ML-r2SCAN+rVV10 predicts that Zn4Sb2Te3 in P-4 has a hole mass of 0.46 m_e.